To the reader: each result here is what a machine-learned model estimates the named functional would give, not a calculation or measurement. Some random noise has been added.

The ML-estimated HSE06 functional places the pair binding energy (energy of the isolated neutral defects minus that of the neutral pair) for the nearest-neighbour pair of Cl at a site normally held by F and the Zn_i defect in fluorite CaF2 at -0.08 eV.
The ML-estimated HSE06 data give the pair binding energy (energy of the isolated neutral defects minus that of the neutral pair) for one As atom in place of a host N atom paired with a single Cl interstitial at nearest-neighbour distance in GaN as 1.0 eV.
According to ML-estimated HSE06, the defect-pair binding energy for α-Al2O3 containing one P atom in place of a host Al atom and a single Si atom replacing O as nearest neighbours (remark: all defects neutral) equals 5.73 eV.
Within the ML-estimated HSE06 approximation, the binding energy (neutral pair relative to its separate neutral parts, positive if bound) for one Sn atom in place of a host W atom directly beside an added Cu atom on top of the layer in monolayer WSe2 takes the value about 1.99 eV.
The ML-estimated HSE06 number for the defect-defect binding energy of the Nb_i defect in the first coordination shell of P occupying one N site in bulk hexagonal BN (remark: all defects neutral) is about 1.2 eV.
ML-estimated HSE06 pair dissociation energy (energy needed to split the neutral pair into isolated neutral defects) for an interstitial C atom as a nearest neighbour of interstitial Zn in zinc-blende GaAs: 1.84 eV.
Turning to Y at a site normally held by Ga directly beside vanadium substituting for Ga in GaP, the ML-estimated HSE06 defect-pair binding energy (all species neutral, positive for attraction) amounts to about 0.4 eV.
Checked the ML-estimated HSE06 defect-pair binding energy for a complex of Bi occupying one O site and one Al atom in an interstitial position at nearest-neighbour separation in InGaZnO4 (remark: all defects neutral) and got 1.2 eV.
The ML-estimated HSE06 defect-defect binding energy for Cr on the Hf sublattice paired with a vacancy left by a missing O atom at nearest-neighbour distance in polar orthorhombic HfO2 (remark: all defects neutral) is 3.3 eV.
Within ML-estimated HSE06, the binding energy for the nearest-neighbour configuration of S on the O sublattice and the V_Sr defect in SrTiO3 (I4/mcm) (remark: all defects neutral) comes to about 0.8 eV.
For Na at an interstitial site next to one Ca atom in place of a host Cu atom in cuprite Cu2O, the association energy (energy released on pairing, with all species neutral) expected from ML-estimated HSE06 is about 1.0 eV.
For P at a site normally held by Si paired with one Ba atom in place of a host N atom at nearest-neighbour distance in Si2N2O (remark: all defects neutral), the pair binding energy expected from ML-estimated HSE06 is 4.62 eV.
The entry for quartz-type GeO2 with a single Bi atom replacing O sitting right next to Ag at a site normally held by Ge records the ML-estimated HSE06 association energy (energy released on pairing, with all species neutral) as 5.2 eV.
System: the nearest-neighbour configuration of the Pt-on-Ga substitution and a vacant Ga site in GaP; functional: ML-estimated HSE06; defect binding energy (pair and separate parts all uncharged, positive means bound): -0.1 eV.
